All results below come from a machine-learned surrogate that estimates what the named method would give; none is a calculation or measurement. Some random noise has been added.

Estimated bulk-to-interface segregation energy for an interface between ScNiSi (relaxed from COD 1523283) and Si(001) containing an interstitial Fe atom (remark: an idealized interface) (surrogate DFT (r2SCAN)): about -2.2 eV.
Entry for the complex formed by a S atom occupying an O lattice site and a Li atom occupying a Cu lattice site ($\mathrm{S_{O}}$–$\mathrm{Li_{Cu}}$) in dicopper oxide (Pn$\bar{3}$m, cubic): surrogate hybrid DFT (HSE06) binding energy E$_b$ (neutral pair from neutral constituents, energy cost of separating the pair) = 0.4 eV.
Modelling a layer of Na(110) on a substrate of ZrO₂(111) (baddeleyite structure) with 5.1e14 atoms/cm² of Mg sandwiched between them (remark: not checked against measurements) with surrogate DFT (r2SCAN), one finds that the relaxed work of separation (cost per unit area of detaching the film, with the impurity on the more favourable face) is 0.6 J/m^2.
Surrogate DFT (r2SCAN) predicts the relaxed work of separation (cost per unit area of detaching the film, with the impurity on the more favourable face) for TiN(001)/N-terminated TaN(101̄2) (tungsten carbide structure) with an amount of O equivalent to 0.10 ML between film and substrate (remark: not checked against measurements) to be 1.07 J/m^2.
Property: binding energy of the complex (neutral defects, positive if bound); system: Bi on O's site next to interstitial B in β-Ga2O3 (C2/m); surrogate hybrid DFT (HSE06) value: 0.43 eV.
The surrogate hybrid DFT (HSE06) result for the Eb for neutral pair from neutral constituents (isolated defects minus complex) of vanadium on Si's site next to interstitial Cl in diamond cubic Si (Fd-3m) is about 1.9 eV.
[surrogate hybrid DFT (HSE06)] The E_bind for neutral defects (positive means attraction) for the complex formed by a Hf dopant on a Si site and a C interstitial in zincblende Si0.5Ge0.5 (F-43m, #216, ordered alloy phase) is about 1.7 eV.
If surrogate DFT (r2SCAN) is used for substitutional Se on the Si site at an interface site in the HfH₂ (relaxed from COD 2310961)/Si(001) stack (remark: an idealized interface), the resulting segregation energy (energy change on moving the dopant from inside the semiconductor to its most stable interface site) is -1.82 eV.
Using surrogate DFT (r2SCAN), we find that the segregation energy per atom (most stable interface position minus a position inside the semiconductor) for the F interstitial placed at the Ho₀.₇Si₀.₃O₁.₄₁N₀.₁₆-on-Ge(001) interface (remark: an idealized interface; a learned potential made the glass) is -2.4 eV.
Our surrogate DFT (r2SCAN) estimate of the segregation energy (dopant energy at the best interface site minus that inside the semiconductor) for P at a site normally held by Si at the boundary between Si(111) and a film of TiCr₂ (relaxed from COD 1525361) (remark: an idealized interface) is -0.8 eV.
The solute segregation energy (energy with the dopant at its preferred interface site less that with it in the semiconductor) for one C atom in place of a host Si atom at the buried interface of ScTaO₄-covered Si(001) (remark: an idealized interface; a learned potential made the glass), according to surrogate DFT (r2SCAN), is -0.8 eV.
The surrogate DFT (r2SCAN) number for the solute segregation energy (energy with the dopant at its preferred interface site less that with it in the semiconductor) of the Be_Si substitutional defect at the Re (hcp)/Si(110) interface (remark: an idealized interface) is about -2.7 eV.
With the surrogate r2SCAN+rVV10 functional, the relaxed work of separation (impurity left on the energetically preferred surface) for the W(110)/Mo-terminated Mo₂B(001) (CuAl2 structure) interface after the addition of B at an areal density of 8.2 nm^-2 (remark: this method has passed no lab check, and failed one on pairs that react) works out to 6.0 J/m^2.
With surrogate hybrid DFT (HSE06), the binding energy (positive = bound) for neutral pair from neutral constituents for the Cd-F pair (Cd_Zr–F_O) in baddeleyite (ZrO2) is 4.9 eV.
For the relaxed work of separation (impurity left on the energetically preferred surface) for the Pd(001)-on-Sr-terminated SrSnO₃(010) (orthorhombic perovskite structure) interface carrying N at a dose of 3.1e14 cm^-2 (remark: not checked against measurements), the surrogate DFT (r2SCAN) value is 0.73 J/m^2.
